Throughout this document, values are a machine-learned model's estimates of what the named functional would produce, not calculations or measurements. Some random noise has been added.

In ML-estimated DFT (r2SCAN), the interfacial dopant segregation energy associated with the H_i defect placed at the VCoSi-on-silicon (111) interface (remark: an idealized interface) is -0.8 eV.
With the ML-estimated DFT (r2SCAN) functional, the interfacial dopant segregation energy for interstitial chlorine located at the silicon (001)/tantalum digermanide boundary (remark: an idealized interface) works out to -1.7 eV.
Estimated minimum segregation energy (interface minus semiconductor interior, at the most favourable site) for a single zinc interstitial at the interface of SiGe (110) with an overlayer of lead (fcc) (remark: an idealized interface) (ML-estimated DFT (r2SCAN)): -1.9 eV.
Based on ML-estimated DFT (r2SCAN), the dopant segregation energy (positive if the dopant prefers the semiconductor interior to every interface site) for the zirconium interstitial sitting between the amorphous Ga0.9Al0.1O1.5 film and the silicon (001) surface (remark: an idealized interface; a learned potential made the glass) is estimated at -2.6 eV.
For reference, the ML-estimated DFT (r2SCAN) segregation energy (energy change on moving the dopant from inside the semiconductor to its most stable interface site) for an interface between lanthanum monogermanide and germanium (001) containing the zinc-on-Ge substitution (remark: an idealized interface) is -1.2 eV.
Within the ML-estimated DFT (r2SCAN) approximation, the interfacial dopant segregation energy for bismuth occupying one Ge site at the germanium (001) face beneath a layer of amorphous gallium oxide (remark: an idealized interface; a learned potential made the glass) takes the value -0.89 eV.
Applied to boron on a host lattice site at the interface between amorphous Sc0.8Y0.2O1.5 and silicon (001) (remark: an idealized interface; a learned potential made the glass), ML-estimated DFT (r2SCAN) gives the solute segregation energy (energy with the dopant at its preferred interface site less that with it in the semiconductor) as -0.61 eV.
Note that the ML-estimated DFT (r2SCAN) segregation energy (minimum dopant energy over interface sites minus its energy within the semiconductor) for the Ti_i defect at the plane of contact between HfRu and silicon (110) (remark: an idealized interface) is about -2.3 eV.
For bismuth on a host lattice site at the germanium (111) face beneath a layer of WNi4 (remark: an idealized interface), the segregation energy (best interface site versus semiconductor bulk, negative values favour pile-up) expected from ML-estimated DFT (r2SCAN) is -1.1 eV.
The ML-estimated DFT (r2SCAN) value of the dopant segregation energy (positive if the dopant prefers the semiconductor interior to every interface site) for interstitial molybdenum in the interfacial region of iridium monosilicide (MnP type)/silicon (110) (remark: an idealized interface) is about -2.1 eV.
The ML-estimated DFT (r2SCAN) number for the interface segregation energy (referenced to the dopant inside the semiconductor, negative if the best interface site attracts it) of the N_i defect at the interface of germanium (110) with an overlayer of nickel monoboride (relaxed from COD 9008947) (remark: an idealized interface) is -1.3 eV.
Using ML-estimated DFT (r2SCAN), we find that the segregation energy (energy change on moving the dopant from inside the semiconductor to its most stable interface site) for the V3Ge (relaxed from COD 1538974)/silicon (111) interface with the manganese interstitial (remark: an idealized interface) is -3.2 eV.
With exchange and correlation described by ML-estimated DFT (r2SCAN), the interface segregation energy (referenced to the dopant inside the semiconductor, negative if the best interface site attracts it) for aluminum on the Si sublattice at the junction of dimolybdenum carbide (ζ-Fe2N type) and silicon (110) (remark: an idealized interface) is about -0.66 eV.
We report the ML-estimated DFT (r2SCAN) best-site segregation energy (interface minus semiconductor interior) for interstitial nitrogen at the interface that silicon (111) forms with tin (remark: an idealized interface) as about -0.7 eV.
When substitutional zinc on the Si site in the interfacial region of amorphous Zr0.9Y0.1O1.95/silicon (001) (remark: an idealized interface; a learned potential made the glass) is treated with ML-estimated DFT (r2SCAN), the interfacial segregation energy (energy at the preferred interface site, taking the semiconductor interior as zero) is 0.00 eV.
The ML-estimated DFT (r2SCAN) energy of segregation (dopant at the optimal interface site minus dopant in the semiconductor) for the Ti_i defect at the interface of rhodium silicide on germanium (001) (remark: an idealized interface) is about -2.44 eV.
